Please note that all values here are machine-learned estimates of the indicated method's results, not actual calculations or measurements. Some random noise has been added.

ML-estimated r2SCAN+rVV10 predicts the relaxed work of adhesion for an interface holding O at a coverage of 0.31 ML between NiAl(110) and fluorite-type ThO2(111) (remark: this method failed a lab check: a work of adhesion's change between two substrates) to be about 1.5 J/m².
[ML-estimated r2SCAN+rVV10] The work of adhesion (energy per area to part the interface into relaxed surfaces, leaving the impurity where the energy is lower) for Sr(001) on LaScO3(100) (orthorhombic perovskite structure) with 5.1e14 Cl atoms per square centimetre trapped beneath the film (remark: this method failed a lab check: a work of adhesion's change between two substrates) is 0.85 J/m2.
For the separation energy per unit area (after relaxation, impurity kept on the side that minimizes the energy) of Ag(111)/ZrO2-ended cubic perovskite-type BaZrO3(001) with 3.4e14 N atoms per square centimetre between film and substrate (remark: not checked against measurements), ML-estimated r2SCAN yields 0.0 J/m².
In ML-estimated r2SCAN+rVV10, the interfacial work of separation (both surfaces relaxed, impurity retained by the one that binds it more strongly) associated with Re(0001)/Pb-ended PbTiO3(100) (tetragonal perovskite structure) with Mn at 0.85 monolayer coverage between film and substrate (remark: this method failed a lab check: a work of adhesion's change between two substrates) is 2.1 J/m2.
We consider Re(0001) deposited over 11.4 atoms/nm² of C on VB(111) (CrB structure) (remark: not checked against measurements), for which the ML-estimated r2SCAN relaxed separation work is 4.0 J/m2.
What does ML-estimated r2SCAN give for the impurity-modified work of separation of Ru(0001)/anti-CdI2-type Ta2C(01-12) with H at 2.2 atoms per nm² between film and substrate (remark: not checked against measurements)? about 3.39 J/m².
For the work of separation (relaxed, with the impurity staying on whichever surface gives the lower energy) for the interface between Sb(0001) and TaN-ended ε-Fe2N-type Ta2N(-12-11) containing S at an areal density of 5.9 nm^-2 (remark: this method has passed no lab check, and failed one on pairs that react), the ML-estimated r2SCAN+rVV10 value is 0.5 J/m2.
This section concerns Sb(0001) bonded to Ni2Si(100) (Co2Si structure) with H at 10.8 atoms per nm² in between (remark: not checked against measurements), whose relaxed work of separation in ML-estimated r2SCAN is 0.49 J/m2.
The short answer is that the ML-estimated r2SCAN+rVV10 work of adhesion (energy per area to part the interface into relaxed surfaces, leaving the impurity where the energy is lower) for Mo(110) bonded to NbC(001) (rock salt structure) with a sheet density of 5.0e14 C atoms per cm² in between (remark: this method has passed no lab check, and failed one on pairs that react) is about 2.9 J/m2.
